crystal, symmetry, method, ε2 at 633 nm
trigonal InCu3Te6Mo6, P-3m1, ML-r2SCAN meta-GGA, 15.3